Estimates for ideal, clean interfaces

| Crystal | Method | Remark | Work of separation [J/m²] |
|---|---|---|---|
| Lu(0001)/CuAlTe2(103) junction | surrogate r2SCAN+rVV10 | this method failed a lab check: work of separation | 2.2 |
| Mo3B2(100)/RuO2(100) junction | surrogate r2SCAN+rVV10 | - | 4.1 |
| TiTe2(0001)/GaP(111)A junction | surrogate r2SCAN+rVV10 | this method failed a lab check: work of separation | 0.5 |
| Pt2Si(100)/V3B2(110) junction | surrogate r2SCAN+rVV10 | - | 4.9 |
| c-BN(110)/Cs2PtCl6(110) junction | surrogate r2SCAN+rVV10 | - | 0.3 |
| RuAl(110) on HfSiO4(101) (zircon structure) | surrogate r2SCAN+rVV10 | this method failed a lab check: a work of adhesion's change between two substrates | 1.4 |
| Pa(110)/tetragonal BaTiO3(100) junction | surrogate r2SCAN+rVV10 | this method failed a lab check: work of separation | 3 |
| Pnma Ni3B(001) on Cmcm Nb2B3(010) | surrogate r2SCAN+rVV10 | - | 5.1 |
| P21/c BaO2H2(001) on P41212 TeO2(110) | surrogate r2SCAN+rVV10 | - | 1 |
| BaAg5(0001)/Ba2SnO4(001) junction | surrogate r2SCAN+rVV10 | this method failed a lab check: work of separation | 0.7 |
| R-3m RbHoS2(0001) on P4/nmm LaOCl(001) | surrogate r2SCAN+rVV10 | - | 0.2 |
| P63/mmc Ru(10-10) on Fd-3m NdPt2(100) | surrogate r2SCAN+rVV10 | - | 4 |
| ThIr5(11-21)/WB2(0001) junction | surrogate r2SCAN+rVV10 | - | 5.7 |
| Pbcn Mo2C(101) on P-3m1 Pr2O3(01-11) | surrogate r2SCAN+rVV10 | this method failed a lab check: work of separation | 2.1 |
| Fm-3m Ag(111) on F-43m GaAs(110) | surrogate r2SCAN+rVV10 | this method failed a lab check: work of separation | 1.1 |
| Al(001) on NbN(001) (rock salt structure) | surrogate r2SCAN+rVV10 | this method has passed no lab check, and failed one on pairs that react | 1.7 |